Estimated by a model fitted to DFT

## CaCl₂(010)/AgGaS₂(101) interface
ML-estimated r2SCAN+rVV10 results
separation work: 0.62 J/m2

## Ni₂Ge(001)/GdAlO₃(100) interface
ML-estimated r2SCAN+rVV10 results
remark: this method failed a lab check: work of separation
separation work: 1.99 J/m2

## Fm-3m Pt(100) on Fm-3m NdSb(100)
ML-estimated r2SCAN+rVV10 results
separation work: 3.19 J/m2

## Ba₂Nb₅O₉(001)/YF₃(010) interface
ML-estimated r2SCAN+rVV10 results
remark: this method failed a lab check: work of separation
separation work: 0.81 J/m2

## In(110)/Sb₂S₃(101) interface
ML-estimated r2SCAN+rVV10 results
remark: this method failed a lab check: work of separation
separation work: 0.5 J/m2

## Mo₂GaC(0001)/Ir(110) interface
ML-estimated r2SCAN+rVV10 results
separation work: 6.14 J/m2

## Dy(101̄0)/Pt₂Ge₃(201) interface
ML-estimated r2SCAN+rVV10 results
separation work: 3.16 J/m2

## MoO₃(100)/CuCl(110) interface
ML-estimated r2SCAN+rVV10 results
separation work: 0.48 J/m2

## MoC(101̄0)/BaSnO₃(110) interface
ML-estimated r2SCAN+rVV10 results
remark: this method failed a lab check: work of separation
separation work: 2.15 J/m2

## P63/mcm Hf5Ge3(10-10) on Pm-3m KZnF3(110)
ML-estimated r2SCAN+rVV10 results
remark: this method failed a lab check: work of separation
separation work: 2.12 J/m2

## Im-3m Li(100) on Fd-3m Gd2Ti2O7(100)
ML-estimated r2SCAN+rVV10 results
remark: this method failed a lab check: work of separation
separation work: 1.93 J/m2

## In(001)/Zn₃Mo₂O₉(001) interface
ML-estimated r2SCAN+rVV10 results
remark: this method failed a lab check: work of separation
separation work: 0.47 J/m2

## NiSb(101̄0)/triclinic HfZrO₄(001) [baddeleyite (001)] interface
ML-estimated r2SCAN+rVV10 results
remark: this method failed a lab check: work of separation
separation work: 0.48 J/m2

## ScPd₃(110)/AlInAs₂(001) [zincblende (100)] interface
ML-estimated r2SCAN+rVV10 results
remark: this method failed a lab check: work of separation
separation work: 2.33 J/m2

## Ta₂Ni(211)/hexagonal GaN(101̄0) interface
ML-estimated r2SCAN+rVV10 results
remark: this method failed a lab check: work of separation
separation work: 3.51 J/m2

## ZrNi₃(101̄1)/Co₂Si(100) interface
ML-estimated r2SCAN+rVV10 results
separation work: 4.76 J/m2

## Pca21 HfO2(100) on R-3c ScBO3(10-14)
ML-estimated r2SCAN+rVV10 results
separation work: 1.13 J/m2

## Ag₂F(011̄1)/Zn(0001) interface
ML-estimated r2SCAN+rVV10 results
separation work: 1.18 J/m2

## TaN-ended Ta₂N(112̄1) covered by Na(110)
ML-estimated r2SCAN+rVV10 results
remark: this method has passed no lab check, and failed one on pairs that react
ideal work of separation (W_sep): 1.2 J/m2

## YCu₅(101̄0)/FePt(001) interface
ML-estimated r2SCAN+rVV10 results
separation work: 3.53 J/m2

## RuO₂(100)/ZrB₂(101̄1) interface
ML-estimated r2SCAN+rVV10 results
separation work: 4.02 J/m2

## Ti₂AlN(0001)/SrMg₂As₂(101̄1) interface
ML-estimated r2SCAN+rVV10 results
remark: this method failed a lab check: work of separation
separation work: 1.88 J/m2

## Sr₂ZnN₂(001)/CaCl₂(110) interface
ML-estimated r2SCAN+rVV10 results
separation work: 0.36 J/m2

## TbMg(110)/Ge₄As₂Te₇(0001) interface
ML-estimated r2SCAN+rVV10 results
remark: this method failed a lab check: work of separation
separation work: 1.73 J/m2

## NaBr(100)/SrHfO₃(101) interface
ML-estimated r2SCAN+rVV10 results
separation work: 1 J/m2

## I4/mcm TiSb2(101) on Pm-3m TbMg(100)
ML-estimated r2SCAN+rVV10 results
separation work: 2.56 J/m2

## Cu(111)/NdGa₂(101̄2) interface
ML-estimated r2SCAN+rVV10 results
separation work: 2.4 J/m2

## Ir₃Ge₇(100)/BaS(100) interface
ML-estimated r2SCAN+rVV10 results
remark: this method failed a lab check: work of separation
separation work: 0.78 J/m2

## P63/mmc Sr(0001) on C2/m In2Ge2O7(010)
ML-estimated r2SCAN+rVV10 results
remark: this method failed a lab check: work of separation
separation work: 2.93 J/m2

## Ag(111)/Tc(0001) interface
ML-estimated r2SCAN+rVV10 results
separation work: 3.09 J/m2

## rhombohedral MoS₂(0001)/InBr(010) interface
ML-estimated r2SCAN+rVV10 results
separation work: 0.3 J/m2

## Ti₈C₅(0001)/MgAu(111) interface
ML-estimated r2SCAN+rVV10 results
separation work: 3.19 J/m2